Within ML-r2SCAN + SOC, Na3HS (Pm-3m) is found to have a coefficient α of the linear-in-k spin splitting in the conduction band of 0.0000 eV Å. orthorhombic SSr3Te2 (Immm) was studied in ML-r2SCAN + SOC, where its coefficient α of the linear-in-k spin splitting in the conduction band equals 0.0000 eV Å. Within ML-r2SCAN + SOC, orthorhombic B2GeMgO6 (Pmm2) is found to have a coefficient α of the linear-in-k spin splitting in the conduction band of 0.0457 eV Å. orthorhombic CaGa2S4 (Cccm) was studied in ML-r2SCAN + SOC, where its coefficient α of the linear-in-k spin splitting in the conduction band equals 0.0000 eV Å. Ca4AsCl5 (C2/m) was studied in ML-r2SCAN + SOC, where its coefficient α of the linear-in-k spin splitting in the conduction band equals 0.0000 eV Å. orthorhombic CaGaLa3O7 (Cmme) was studied in ML-r2SCAN + SOC, where its coefficient α of the linear-in-k spin splitting in the conduction band equals 0.0000 eV Å. Within ML-r2SCAN + SOC, monoclinic C6H4Cl3KN2O3 (P2_1/m) is found to have a coefficient α of the linear-in-k spin splitting in the conduction band of 0.0000 eV Å. Within ML-r2SCAN + SOC, cubic Cl2K6OS (Fm-3m) is found to have a coefficient α of the linear-in-k spin splitting in the conduction band of 0.0000 eV Å. Within ML-r2SCAN + SOC, LiCdVO4 (Pnma) is found to have a coefficient α of the linear-in-k spin splitting in the conduction band of 0.0000 eV Å. Within ML-r2SCAN + SOC, orthorhombic MgNa2Te2 (Ibam) is found to have a coefficient α of the linear-in-k spin splitting in the conduction band of 0.0000 eV Å. tetragonal ordered GaAs0.8P0.2 (I-4m2) was studied in ML-r2SCAN + SOC, where its coefficient α of the linear-in-k spin splitting in the conduction band equals 0.0717 eV Å. monoclinic ordered Rb0.5K0.5InCl2 (P2/m) was studied in ML-r2SCAN + SOC, where its coefficient α of the linear-in-k spin splitting in the conduction band equals 0.0000 eV Å. triclinic FH15N19S2 (P-1) was studied in ML-r2SCAN + SOC, where its coefficient α of the linear-in-k spin splitting in the conduction band equals 0.0000 eV Å. tetragonal ordered SrTe0.8S0.2 (I4/mmm) was studied in ML-r2SCAN + SOC, where its coefficient α of the linear-in-k spin splitting in the conduction band equals 0.0000 eV Å. K5Ta3Sn2S6O6 (C2) was studied in ML-r2SCAN + SOC, where its coefficient α of the linear-in-k spin splitting in the conduction band equals 0.1696 eV Å. Within ML-r2SCAN + SOC, monoclinic CsInO3Rb2 (C2/m) is found to have a coefficient α of the linear-in-k spin splitting in the conduction band of 0.0000 eV Å. orthorhombic Ga3LaO7Sr (Cmm2) was studied in ML-r2SCAN + SOC, where its coefficient α of the linear-in-k spin splitting in the conduction band equals 0.0615 eV Å. Within ML-r2SCAN + SOC, triclinic AgB4Cl4H14O2Si12 (P-1) is found to have a coefficient α of the linear-in-k spin splitting in the conduction band of 0.0000 eV Å. Within ML-r2SCAN + SOC, monoclinic C10H22Cl4N2Pt (P2_1/c) is found to have a coefficient α of the linear-in-k spin splitting in the conduction band of 0.0000 eV Å. Within ML-r2SCAN + SOC, tetragonal Au5C5Cl9O6 (I4/mmm) is found to have a coefficient α of the linear-in-k spin splitting in the conduction band of 0.0000 eV Å. monoclinic As3Ba6Br2Cl (C2/c) was studied in ML-r2SCAN + SOC, where its coefficient α of the linear-in-k spin splitting in the conduction band equals 0.0000 eV Å. Within ML-r2SCAN + SOC, monoclinic AlSbTe3 (C2/m) is found to have a coefficient α of the linear-in-k spin splitting in the conduction band of 0.0000 eV Å. triclinic C5H8BrN5O6 (P-1) was studied in ML-r2SCAN + SOC, where its coefficient α of the linear-in-k spin splitting in the conduction band equals 0.0000 eV Å. Within ML-r2SCAN + SOC, MnInSnBiS6 (P21/m) is found to have a coefficient α of the linear-in-k spin splitting in the conduction band of 0.0000 eV Å.